Calculated results with some random noise added

approximate HSE06 hybrid DFT gives the Na–Au complex ($\mathrm{Na_{i}}$–$\mathrm{Au_{Si}}$) in Si-I a complex binding energy (energy cost of separating the pair) for $\mathrm{Au_{Si}}^{-}$ + $\mathrm{Na_{i}}^{+}$ + e⁻ ⇌ ($\mathrm{Au_{Si}}$–$\mathrm{Na_{i}}$)$^{-}$ of 1.05 eV.
approximate HSE06 hybrid DFT gives the Ti–Al complex ($\mathrm{Ti_{Si}}$–$\mathrm{Al_{Si}}$) in 4H-SiC [P6$_3$mc] (remark: a level of Al_Si(0) may be missing) a complex binding energy (energy cost of separating the pair) for Fermi level at the valence band maximum of 0.14 eV.